Zn3As2S6 (space group R3) by ML-DFT (r2SCAN) → double refraction 0.094
Sc2Ir5Si3 (space group #36) by ML-DFT (r2SCAN) → worst-axis ρ_0λ 80 ×10⁻¹⁶ Ω m²
Bi2MnSe4 (space group #166), at 300 kelvin by ML-r2SCAN+rVV10 → thermal-conductivity-weighted median phonon lifetime 10.0 ps
Hg0.5Cd0.5S0.625Se0.375/MgSe0.75Te0.25 on ZnS0.25Te0.75(001) by ML-HSE06 with spin–orbit coupling → estimated energy gap of the second layer 2.78 eV
CsEuAsS4 (space group Pnma) by ML-r2SCAN+rVV10 → C44 11.6 GPa
La4In2NiGe4 (space group Cmcm) by ML-DFT (r2SCAN) → imaginary dielectric function ε_2 (interband only) at 2 eV 20.6
Sr(VO)2(PO4)2 (space group Fdd2), at 300 K by ML-r2SCAN+U → median mean free path (MFP) of heat-conducting phonons 34.6 nm
Ba2Ta3Au4Bi (space group P-4m2) by ML-DFT (r2SCAN) → ħω_p (intraband, unscreened) 2.70 eV
AgNiF3 (space group #67) by ML-r2SCAN+U → C13 73 GPa
Mn3GaMg2 (space group P-6m2) by ML-DFT (r2SCAN) → cohesive energy per atom 2.76 eV per atom
CuAuRh4In2 (space group #38) by ML-DFT (r2SCAN) → imaginary dielectric function ε_2 (interband only) at 1 eV 33.3
ScAlSiO (space group #186) by ML-DFT (r2SCAN) → maximum longitudinal piezoelectric strain constant 7.0 pC/N